Machine-learning estimates (not simulated directly).

At the ML-r2SCAN+rVV10 level, Cd2In2Se4O (No. 164) shows a bulk over shear modulus of 2.83.
According to ML-r²SCAN, LaRh6Ga5 (No. 65) has a lowest plasma frequency of 3.06 eV.
At the ML-r2SCAN+U level, LiYVO4 (No. 26) shows a lead of parallel spins over the best other order of -3 meV per magnetic atom.
According to ML-r²SCAN, CaZr3Si4 (No. 139) has an absorption of a small sphere in water (400 to 700 nm) of 14.3 μm²/μm³.
At the ML-HSE06 level, Ga7RhSi8O28 (No. 1) shows an estimated band gap with spin-orbit coupling of 4.15 eV.
At the ML-r2SCAN+rVV10 level, Cu2AsAt (No. 166) shows a states at Fermi level of 0.434 per eV per atom.
At the ML-r2SCAN+rVV10 level, Ti5CrMoS10 (No. 11) shows a Debye temperature of 467 K.
At the ML-r²SCAN level, Ti3Bi6MoPd5Au (Cmcm) shows an absorption of a small sphere in water (400 to 700 nm) of 11.6 μm²/μm³.
According to ML-r²SCAN, NbGe3Ga2 (R3m) has a resistivity times mean free path of 21.7 ×10⁻¹⁶ Ω m².
At the ML-r2SCAN+rVV10 shifted to the HSE06 gap level, Si8H14O10S2 (No. 4) shows a birefringence at long wavelengths of 0.032.
According to ML-r²SCAN, Li16Pa2ON8 (No. 148) has a formation energy with spin-orbit coupling of -1.06 eV/atom.
At the ML-r2SCAN+rVV10 and r2SCAN level, PbSnS2 (R3m) shows a largest thickness coupling k2 of 35.56 %.
According to ML-r²SCAN, Ra2(NO3)(OH)3 (No. 189) has a distance to the next conduction band of 0.59 eV.
At the ML-HSE06 level, Ho4Hf3SiS4O10 (P-1) (remark: 4f levels left out) shows an estimated least direct gap of 3.51 eV.
According to ML-r²SCAN, ScAl3SnSN4 (No. 1) has a largest harvesting figure of 9.28 GPa.
According to ML-r2SCAN and r2SCAN+rVV10, RbNaSe3 (No. 36) has an electronic polarisability of 20.9 Å³ per formula unit.